crystal & space group & case & theory & remark & result \\
\hline
Ho7Zn8ZrI8O48 & C2 & - & ML-HSE06 & 4f levels left out & predicted energy gap 0.13 eV \\
Ni₂Ga₃ & #164 & (101̄0) surface plane & ML-r²SCAN & - & E_vac − E_F 4.52 eV \\